Surrogate-model predictions

We ran ML-estimated r2SCAN+rVV10 on cubic PbSe(100) on top of cubic SrZrO₃(100) and found that its work of separation is 1.19 J/m².
We ran ML-estimated r2SCAN+rVV10 on rhombohedral PdCoO₂(01-12) on top of TaN(10-11) [P-6m2] and found that its work of separation is 3.93 J/m².